Properties predicted by machine learning for real and hypothetical materials (not simulated directly)

Q: What does ML-r²SCAN give for Mn2Si4P4WC2N2 (P-1)?
A: The estimated E_gap is 0.0 eV.

Q: What does ML-GGA-PBEsol give for PdNbTi3 (C2/m, #12)?
A: The estimated E_gap is 0.0 eV.

Q: What does ML-r²SCAN give for FeSi35C36 (P3m1, #156)?
A: The estimated E_gap is 0.0 eV.

Task: estimate the ML-r2SCAN+rVV10 result for AmS2Br2 (P-1, #2).
Answer: estimated E_gap 0.1 eV

Q: What does ML-r²SCAN give for Al4ZrCa (P6/mmm, #191)?
A: The estimated E_gap is 0.0 eV.

Q: What does ML-r²SCAN give for CuRuNi2 (Pma2, #28)?
A: The estimated E_gap is 0.0 eV.

Task: estimate the ML-r2SCAN+U result for W2TiYO8 (P1, #1).
Answer: estimated E_gap 1.2 eV

Task: estimate the ML-r²SCAN result for V15Zn24BiO64 (Cm, #8).
Answer: estimated E_gap 2.1 eV

Task: estimate the ML-r²SCAN result for Ca4Hf2Mn3Co3 (Fm-3m).
Answer: estimated E_gap 0.0 eV

Q: What does ML-r²SCAN give for Ti3Sc2N4 (C2/m, #12)?
A: The estimated E_gap is 0.0 eV.

Q: What does ML-revTPSS give for KPtSi (P63/mmc)?
A: The estimated E_gap is 0.0 eV.

Task: estimate the ML-r2SCAN+rVV10 result for CdBiAgTe3 (Imm2, #44).
Answer: estimated E_gap 0.3 eV